These calculated values have been blurred a little, so none is exact.

Note that the approximate r2SCAN meta-GGA migration energy in the (0 0 1) plane for interstitial carbon (Cᵢ) diffusion in bulk 2H-MoS₂ (P6₃/mmc, neutral charge state) is 1.97 eV.
Question: For interstitial silver (Agᵢ) diffusion in ordered ferroelectric HfZrO₄ (Pc, 2+ charge state, unpaired electrons: 1), what is the migration barrier along [1 0 0] in approximate HSE06 hybrid DFT? Answer: about 1.45 eV.
With the approximate r2SCAN meta-GGA functional, the migration energy in the (0 0 1) plane for interstitial sodium (Naᵢ) diffusion in bulk 2H-WS₂ (P6₃/mmc, 1+ charge state) (remark: r2SCAN's barrier changed by -0.16 eV from the smaller supercell to the larger, so it may not be converged in the cell's size) works out to about 1.84 eV.
Within approximate HSE06 hybrid DFT, the ΔEm for 3D migration for Cl migration by the vacancy mechanism in ZrSiO4 (I41/amd, zircon-type, on O's site, paired with a vacancy of O, charge +3) comes to 3.25 eV.
The table lists the approximate r2SCAN meta-GGA migration barrier along [0 0 1] for Mo migration by the interstitial mechanism in Ga2O3 (C2/m, β-phase, charge +4, unpaired electrons: 2) (remark: r2SCAN's barrier changed by +0.31 eV from the smaller supercell to the larger, so it may not be converged in the cell's size; In r2SCAN a form with the displaced host atom further from the guest, or the host further rearranged, lies up to 0.3 eV below the lowest compact form) as about 1.4 eV.
